Estimates from a network trained on simulations for materials that may not exist (not first-principles results).

We ran ML-DFT-HSE06 on Al<sub>2</sub>K<sub>3</sub>H<sub>9</sub> in No. 194 and found that its estimated electronic band gap is 4.1 eV.